Rough figures, taken from calculations and perturbed at random.

Next is Pt migration by the vacancy mechanism in Ti (P63/mmc, hcp, on Ti's site, paired with a vacancy of Ti), where approximate DFT-r2SCAN puts the solute-vacancy binding energy (positive = attractive) at about 0.26 eV.
For monolayer BiBrTe stacked on monolayer TiNBr (remark: this method failed a lab check: barrier for holes), we find the approximate r²SCAN+rVV10 with HSE06 band edges band offset VBM(TiNBr) − VBM(BiBrTe) to be -0.94 eV.
Property: metastable E(+2/+1) - E_VBM; system: hydrogen in an interstitial position neighboring a hafnium-on-aluminum substitution (Hᵢ–Hf_Al) in θ-Al₂O₃ (C2/m); approximate DFT-r2SCAN value: 3.69 eV.
Using approximate DFT-HSE06, we find that the barrier to migration in the [0 0 1] direction for Co migration by the interstitial mechanism in Si2N2O (Cmc21, orthorhombic, charge 0, unpaired electrons: 1) is about 0.90 eV.
For the pair binding energy (Zn_Si′′ + Feᵢ• -> (Zn_Si-Feᵢ)′, isolated defects minus complex) of iron in an interstitial position neighboring a substitutional zinc dopant (Feᵢ–Zn_Si) in c-Si, approximate DFT-r2SCAN yields about 1.39 eV.
Here the band offset CBM(ZnAs₂) − CBM(Sb₂Se₃) for Sb₂Se₃(101) with a ZnAs₂(100) overlayer is given by approximate r²SCAN+rVV10 with HSE06 band edges as 0.5 eV.
In approximate DFT-r2SCAN, the upper-bound estimate of the (0 1 0) in-plane migration energy barrier associated with migration of the phosphorus interstitial in HfO₂ (Pca2₁, polar orthorhombic, +5 charge state) is about 2.5 eV.
In the approximate DFT-r2SCAN description of carbon occupying the germanium site at the interface of GaAs grown on (001)-oriented germanium (0.78×10¹⁴ per cm²), the interface segregation energy E_seg with respect to bulk Ge is about -0.36 eV.
The approximate DFT-HSE06 result for the band offset CBM(Si₀.₇₅Ge₀.₂₅) − CBM(Si) of the Si₀.₇₅Ge₀.₂₅-on-Si(001) heterojunction (remark: the alloy is an ordered stand-in) is -0.17 eV.
As for the Al₀.₃₇₅Ga₀.₆₂₅As₀.₈₇₅P₀.₁₂₅/In₀.₃₁₂₅Al₀.₆₈₇₅As₀.₉₃₇₅P₀.₀₆₂₅ heterojunction, strained to AlAs (001), the band offset VBM(Al₀.₃₇₅Ga₀.₆₂₅As₀.₈₇₅P₀.₁₂₅) − VBM(In₀.₃₁₂₅Al₀.₆₈₇₅As₀.₉₃₇₅P₀.₀₆₂₅) with approximate HSE06+SOC comes out at 0.2 eV.
